Properties predicted by machine learning for materials that may not exist (not simulated directly):

Ba9Ga6As10O5 (space group Pm) by ML-HSE06 → predicted bandgap energy 0.83 eV
crystalline NbRu on amorphous Al2O3 with 4.5 O/nm² between them by ML-r²SCAN (remark: a learned potential made the glass) → W_sep (unrelaxed) 2.46 J m-2
amorphous Si92Al8 oxynitride with 15% N by ML-r2SCAN with HSE06's shift (remark: a learned potential made the glass; this method failed a lab check) → predicted optical gap E_opt from Tauc extrapolation 6.17 eV
AlCd3BTe3O3 (space group P-1) by ML-r2SCAN+rVV10 → effective mass of electrons 0.250 m0